Estimates, from a fitted model

Columns: ML-estimated band gap [eV]; ML-estimated total thermal conductivity [W/(m K)]; ML-estimated Debye temperature [K]
Ge0.59TePb0.41: 0.47 0.75 160
FeAsSe3: 0.78 3.1 200
Pr3W2S8Br [C2/c]: 1.32 1.3 260
Hg2N0.12P2.88Cl: 1.65 1.2 190
Cd0.99Mg0.01Te: 1.55 3.8 160
Lu0.83Dy0.17VO4: 3.69 6.5 410
Pb0.3Ti2.7O4: 0.21 2.7 550
P4Sn4Ru: 0.81 2.7 330
KTa2BiS6 [P21]: 0.96 0.9 200
NiO0.98F0.02: 3.86 24 600
Ir0.6164Rh0.0536Se2: 0.62 3.1 270
Ca2.99Ba0.01Fe1.92Al0.08Si3O12: 2.88 7.3 720
K4PbS3: 2.18 1.2 180
Na9Fe2Sb3S12: 1.60 0.9 240
TeCd0.94Zn0.06: 1.54 3.1 160
NaDyTe2: 2.12 1.7 190
Al0.4Ga0.6CuSe2: 2.01 2.9 270
RbBi(WO3)2: 1.49 4.0 290
Ca0.1Pb0.9F2: 5.55 0.9 220
TmNb2BiO8: 3.44 1.4 370
MgGaAlSe0.04Te3.96: 1.94 1.9 200
GaAsSe3: 1.82 1.3 190
Al0.23Ga0.77Sb: 0.96 14 280
RbSmCdS3: 3.07 1.3 210